Calculated results with some random noise added

{"formula": "hafnon, HfSiO4", "case": "Si on the Hf sublattice and the Ti_Hf substitutional defect side by side", "xc": "approximate HSE06", "fixed-charge binding energy (q = -3) [eV]": -0.32}
{"formula": "diamond cubic Si", "sg": "Fd-3m", "case": "Ge_Si-In_Si pair", "xc": "approximate HSE06", "remark": "Ge_Si–In_Si(0) may not be converged", "association energy for Ge_Si(0) + In_Si(0) → Ge_Si–In_Si(0) [eV]": -0.16}
{"formula": "InGaZnO4", "sg": "P2/m", "case": "empty Zn lattice site paired with a vacancy left by a missing Zn atom at nearest-neighbour distance, an ordered alloy", "xc": "approximate HSE06", "remark": "v_Zn–v_Zn(-4) may not be converged; v_Zn–v_Zn can rearrange into a lower defect", "stabilization energy of the pair in v_Zn(-2) + v_Zn(-2) → v_Zn–v_Zn(-4) [eV]": -1.17}
{"formula": "4H-SiC", "sg": "P63mc", "case": "S-on-C substitution immediately neighbouring the As-on-Si substitution", "xc": "approximate HSE06", "energy gain upon As_Si(+1) + S_C(+2) → As_Si–S_C(+3) [eV]": -1.7}
{"formula": "hexagonal La2O3", "sg": "P-3m1", "case": "complex of the Hf_La substitutional defect and a single O vacancy at nearest-neighbour separation", "xc": "approximate HSE06", "energy gain upon Hf_La(+1) + v_O(+1) → Hf_La–v_O(+2) [eV]": 0.19}
{"formula": "bixbyite In2O3", "case": "one H atom in an interstitial position directly beside one Sn atom in place of a host In atom", "xc": "approximate HSE06", "binding energy (positive if they attract) (Fermi level at the conduction band's bottom) [eV]": -0.55}
{"formula": "cassiterite (SnO2)", "case": "F atom occupying an O site next to F on the O site", "xc": "approximate HSE06", "binding energy (positive if they attract) (between neutral defects) [eV]": -0.3}
{"formula": "monoclinic HfO2", "sg": "P21/c", "case": "Zr occupying one Hf site and the Ti_Hf substitutional defect on neighbouring sites", "xc": "approximate HSE06", "binding energy of the neutral pair [eV]": -0.02}
{"formula": "HfZrO4", "sg": "Pc", "case": "Mg on Hf's site next to Sr on Hf's site, an ordered alloy", "xc": "approximate HSE06", "remark": "the host may rearrange around Mg_Hf–Sr_Hf(+2); the host may rearrange around Mg_Hf(+1); a lower state of Mg_Hf(+1) may be missing; the host may rearrange around Sr_Hf(+1)", "binding energy (attraction positive) for Mg_Hf(+1) + Sr_Hf(+1) → Mg_Hf–Sr_Hf(+2) [eV]": 1.14}
{"formula": "rhombohedral perovskite LaAlO3", "case": "Ca on the La sublattice in the first coordination shell of N on the O sublattice", "xc": "approximate HSE06", "fixed-charge binding energy (q = +4) [eV]": 1.98}
{"formula": "germanium", "case": "B replacing a Ge atom next to a B_Ge substitution", "xc": "approximate HSE06", "complex binding energy for total charge -2 [eV]": -1.05}
{"formula": "BN", "sg": "F-43m", "case": "one C atom in place of a host N atom as a nearest neighbour of Mg occupying one B site", "xc": "approximate HSE06", "binding energy of the complex formed via C_N(-1) + Mg_B(-1) → C_N–Mg_B(-2) [eV]": -2.29}
{"formula": "zinc-blende CdTe", "sg": "F-43m", "case": "P in place of one Te atom paired with P at a Te site", "xc": "approximate HSE06", "reaction energy gain for P_Te(-1) + P_Te(-1) → P_Te–P_Te(-2) [eV]": -0.32}
{"formula": "wurtzite ZnO", "case": "N_O substitutional defect and the Zn_i defect side by side", "xc": "approximate HSE06", "binding energy for E_F pinned at mid-gap [eV]": 1.65}
{"formula": "β-Ga2O3", "case": "Mg on Ga's site next to Mg on Ga's site", "xc": "approximate HSE06", "binding energy when E_F lies at the conduction band's bottom [eV]": -0.54}
{"formula": "α-quartz SiO2", "sg": "P3221", "case": "complex of P on the Si site and an O atom at an interstitial site", "xc": "approximate HSE06", "binding energy (attraction positive) for P_Si(+1) + O_i(0) → P_Si–O_i(+1) [eV]": 0.34}